Estimated by a model fitted to DFT

formula	symmetry	case	theory	remark	result
theta-Al2O3	-	1NN complex of the Ga-on-Al substitution with Li on the Al sublattice	estimated HSE06	-	fixed-charge binding energy (q = +1) -0.07 eV
beta-Ga2O3	C2/m	Hf substituting for Ga adjacent to an extra Cl atom between lattice sites	ML-HSE06	-	binding energy (positive if they attract) (Fermi level at mid-gap) -0.22 eV
HfO2	-	N(O) diffusing via V(O) with charge +1, monoclinic	estimated r2SCAN	-	hopping barrier for long-range diffusion 2.27 eV
4H-SiC	-	beryllium substituting for silicon paired with bismuth at a carbon site	estimated HSE06	shallow levels aren't counted	+1/0 level relative to the VBM 0.61 eV
diamond cubic Si	Fd-3m	Au on the Si site next to a Cu interstitial	surrogate HSE06	shallow levels aren't counted	ε(+1/0) − E_V 0.31 eV
α-quartz SiO2	-	Sc on Si's site next to Sc on Si's site	ML-predicted HSE06	-	binding energy in the neutral charge state 0.97 eV
wurtzite GaN	-	single Al atom replacing Ga with one Hf atom in place of a host Ga atom as its nearest neighbour	ML-HSE06	-	defect-pair binding energy for Al_Ga(0) + Hf_Ga(+1) → Al_Ga–Hf_Ga(+1) 0.02 eV